Properties predicted by machine learning for real and hypothetical materials (not first-principles results):

ML-DFT (r2SCAN) run on LiSr₂Nb₃O₁₀ (P4/mmm) finished: predicted electronic band gap = 2.00 eV
ML-r2SCAN+U+rVV10 run on CsMnSbCl₆ (P312) finished: predicted electronic band gap = 3.64 eV
ML-r2SCAN+rVV10 run on MgAlAsSe (Pca2₁) finished: predicted electronic band gap = 2.67 eV
ML-DFT (r2SCAN) run on YAl₄CuSi₂ (R-3m) finished: predicted electronic band gap = 0.00 eV
ML-DFT (r2SCAN) run on VMn₅In₂ (I4/mmm) finished: predicted electronic band gap = 0.00 eV
ML-DFT (r2SCAN) run on CaYGe₂ (I-4m2) finished: predicted electronic band gap = 0.00 eV
ML-r2SCAN+rVV10 run on Y2MnTe4 (I213) finished: predicted electronic band gap = 1.18 eV
ML-DFT (r2SCAN) run on SbCo₇Ru₂ (I4/mmm) finished: predicted electronic band gap = 0.00 eV
ML-r2SCAN+U run on Sr₃CoSn₂O₉ (P-3m1) finished: predicted electronic band gap = 0.42 eV
ML-DFT (r2SCAN) run on CrTi7(CO3)16 (P-1) finished: predicted electronic band gap = 0.45 eV
ML-DFT (r2SCAN) run on Mg₂Ta₃SiNi₅Ru₂ (Pbam) finished: predicted electronic band gap = 0.00 eV
ML-r2SCAN+rVV10 run on GeTcO₂F₄ (P-42₁m) finished: predicted electronic band gap = 1.58 eV
ML-DFT (r2SCAN) run on Bi4Sb (R-3m) finished: predicted electronic band gap = 0.00 eV
ML-DFT (r2SCAN) run on ScAs₃Au₁₀C₄ (P2₁/m) finished: predicted electronic band gap = 0.00 eV
ML-DFT (r2SCAN) run on ZrWB₂ (I4₁md) finished: predicted electronic band gap = 0.00 eV
ML-r2SCAN+rVV10 run on Li3Ba4ZrAs4 (P-42m) finished: predicted electronic band gap = 0.00 eV